Estimated by a model fitted to DFT

Calculations on a substitutional Ta impurity at the Si site next to a substitutional Ge impurity at the Si site in β-Si3N4 with ML-predicted HSE06 (remark: shallow levels aren't counted) yield a transition level below conduction band (+1/0) of 2.03 eV.
With ML-predicted HSE06, we obtain for a Zr-site vacancy next to a substitutional N impurity at the O site in m-ZrO2 (remark: shallow levels aren't counted) a transition level above valence band (+3/+1) of 1.99 eV.
Calculations on an Al-site vacancy next to a substitutional Li impurity at the Al site in 2H-AlN with surrogate HSE06 yield a binding energy (positive if they attract) (between neutral defects) of 1.26 eV.
With estimated HSE06, we obtain for Au on Si's site next to Au on Si's site in diamond cubic Si (space group Fd-3m) a binding energy (positive if they attract) (Au_Si(-1) + Au_Si(0) → Au_Si–Au_Si(-1)) of 1.57 eV.